Estimates, from a fitted model

Columns: ML-estimated melting point T_m [K]; ML-estimated volume modulus [GPa]; ML-estimated Debye characteristic temperature [K]; ML-estimated volume per atom [Å^3]; ML-estimated heat of formation [eV/atom]
Zr$_{3}$MnAl$_{2}$O$_{10}$ = 2024 183 608 11.19 -3.46
Ba4LiV0.06Nb2.94O12 = 1880 123 418 13.83 -3.16
Ba$_{0.08}$Ni$_{0.92}$Se = 1271 77 269 17.42 -0.48
Ti$_{7}$H$_{6}$O$_{11}$ = 1399 122 608 8.95 -2.30
Lu2Se3 = 2003 55 216 27.0 -2.02
TaCu2 = 1535 180 333 13.64 -0.01
IrPb2 = 1010 98 160 22.6 0.01
K$_{2}$BeBr$_{4}$ = 747 14.3 158 31.1 -1.77